Crystal	Space group	Case	Theory	Remark	Result
TiSb$_{2}$ (110) on ZnWO$_{4}$ (010)	-	-	ML-r²SCAN+rVV10 with HSE06 band edges	this method failed a lab check	electron Schottky barrier 0.36 eV
ZnIn$_{2}$TeSe$_{3}$	P1	arsenic incorporated on the tellurium sublattice (AsTe), in the growth that favours it most	ML-r²SCAN+rVV10 with HSE06 band edges	further charges may be stable	defect formation energy with E$_{F}$ halfway between the VBM and CBM 0.78 eV
Sr$_{4}$ZrUAl$_{2}$S$_{10}$	P4mm	-	ML-r2SCAN	-	plasma frequency 0.80 eV
junction between GaP and In$_{0.0625}$Al$_{0.9375}$P (substrate: GaAs(001))	-	-	ML-HSE06 + SOC	this method failed a lab check	ΔE$_{c}$ (second layer relative to the first layer) -0.28 eV
BaAgAlGe$_{2}$	I-4m2	-	ML-r2SCAN	-	ΔE$_{f}$ -0.40 eV per atom
Mg$_{4}$Ti$_{4}$Te$_{3}$S$_{9}$	Pc	magnesium diffusing interstitially, ion charge: 2, path: the easiest	ML-HSE06 on a learned potential's paths	-	E$_{m}$ 0.73 eV
(010) PbDyCuSe$_{3}$ surface	Pnma	-	ML-r²SCAN+D4	4f levels left out	VBM depth below vacuum 4.33 eV
Al5Ga3Ni10B2S25	Pmma	(210) surface	ML-r²SCAN+rVV10	-	surface energy 0.96 J/m^2
Ti	P6$_{3}$/mmc	dilute Ga solute	ML-r2SCAN	-	solution energy E$_{sol}$ (elemental solute reference) -1.15 eV
TiCoSi	Pnma	(101) surface	ML-r²SCAN+rVV10	-	surface energy 2.58 J/m^2
amorphous In23Ge12As65	-	-	ML-r²SCAN with HSE06's shift	a learned potential made the glass; this method failed a lab check	estimated optical gap E$_{opt}$ from Tauc extrapolation 0.78 eV
CaPtWO$_{6}$	P-31c	-	ML-r2SCAN	-	effective mass of a hole (m*$_{h}$) 3.16 m_0
53ZrO$_{2}$·37HfO$_{2}$·10GeO$_{2}$ glass	-	-	ML-r²SCAN+rVV10	a learned potential made the glass	mass per unit volume 6.88 g/cc
AgEuPSe$_{4}$	Ama2	-	ML-r²SCAN+rVV10	-	bulk modulus B$_{0}$ 36.0 GPa
76.5SiO$_{2}$·20.4La$_{2}$O$_{3}$·3.1B$_{2}$O$_{3}$ glass	-	-	ML-r²SCAN+rVV10	a learned potential made the glass	formation energy per atom -3.25 eV per atom
(110) MgSe surface	F-43m	-	ML-r2SCAN	-	r2SCAN-calculated adsorption energy E$_{ads}$ for CO -0.47 eV